Estimated by a model fitted to DFT

formula	theory	remark	work of separation [J/m²]
cubic LaSb(100) on tetragonal Nb$_5$Si$_3$(100)	ML-r2SCAN+rVV10	-	2.12
Fm-3m Cu(110) on Fm-3m Au(111)	ML-r2SCAN+rVV10	-	2.96
L10 NbIr(110) on orthorhombic Bi$_2$TeO$_5$(100)	ML-r2SCAN+rVV10	this method failed a lab check: work of separation	2.18
tetragonal Ir$_3$Si(001) on tetragonal Zr$_3$Te(110)	ML-r2SCAN+rVV10	-	5.64